Estimates, from a fitted model

For each compound: ML-estimated formation enthalpy [eV/atom]; ML-estimated bulk modulus [GPa]; ML-estimated highest phonon frequency [THz]
Ru2C: 0.14 309 20.2
VFe2: -0.12 203 10.6
FeMoH2O5: -1.56 46.5 68.2
Ba2AsHO5: -2.41 61 52.8
SrI2(H2O)2: -1.37 20.6 76.4
HoFeS3: -1.45 80 10.9
GdCo0.7Mg0.3O2.968: -2.79 172 20.1
Co3PdBr8: -0.63 15.0 8.82
CuBe5: -0.11 119 21.6
Co2Si3: -0.39 180 12.6
SrNbPO2: -2.47 107 19.6
Na3AgGe2S6: -0.81 31.3 13.1
Li5Te3 (No. 140): -1.10 26.6 10.1
Te5O: -0.26 20.6 12.3
Cu3Hf: -0.17 135 6.38
Cu0.48Cd0.52Cr2S4: -0.85 95 12.0
Pb(MnO2)2: -1.79 104 20.6
KEuI3: -1.81 15.4 3.97
Ce2FeS4 (No. 62): -1.90 72 10.6
HfNb6Al4Pt2: -0.56 186 12.1
SrF5: -2.09 26.0 21.3
SnTi4Sn3: -0.43 101 8.17
CClO: -0.53 7.3 56.9
ClBr: -0.12 7.5 12.4
Ge2Ir3: -0.26 244 8.40
Mo2S: -0.40 163 12.1
Cu4Al11: -0.14 98 10.7
SrH4SO6: -1.75 40.8 86.5
Y2Yb: -0.03 28.3 4.21
Sr2PHO5: -2.89 72 69.2
Br3N: 0.20 8.0 23.8
Cs2KLuCl6: -2.51 19.6 8.53